# Neural-network predictions for possibly hypothetical materials (not simulated directly)

When SrCdSb2(001) [I4/mmm] is calculated with ML-r2SCAN+rVV10, the work function is 4.62 eV.
We ran ML-r²SCAN on the interface between crystalline Hf3Mo and a-Al2O3, interfacial oxygen 4.5 nm⁻² (remark: a learned potential made the glass; this method failed a lab check) and found that its effective work function is 3.57 eV.
We ran ML-r2SCAN+rVV10 on KCdCl3 [R-3] and found that its hole mass is 7.1 m_e.
We ran ML-r2SCAN on a learned potential's paths on diffusion of interstitial O in Zn4Se3O [P-43m] (path: the easiest) and found that its migration barrier is 0.92 eV.
We ran an ML model of a dielectric-dependent hybrid + spin-orbit coupling on the KTa0.25Nb0.75O3/Ba0.5Pb0.5ZrO3 heterojunction on BaZr0.75Sn0.25O3(001) (remark: this method failed a lab check) and found that its electron barrier from the first layer into the second is 1.88 eV.
When the point defect H_i in Al3SbTe2 [P3m1] is calculated with an ML model of the study of a defect (r2SCAN+rVV10, against HSE06's band edges) (remark: further charges may be stable), the defect's formation energy in mid-gap, under the growth that favours it is 1.10 eV.
We ran ML-HSE on Sr3RhTi2O9 [P4/mmm] and found that its estimated band gap is 0.00 eV.
When ordered SrZr0.5Ti0.5S3 [Cm] is calculated with ML-r2SCAN+rVV10, the energy of formation is -2.01 eV/atom.